Estimated by a model fitted to DFT

Crystal & Symmetry & System & Theory & Binding energy (positive if they attract) (Fermi level at mid-gap) [eV] \\
\hline
HfO$_{2}$ & Pca2$_{1}$, No. 29 & vanadium in an interstitial position neighboring an Al-for-Hf substitution & surrogate HSE06 hybrid DFT & 1.28 \\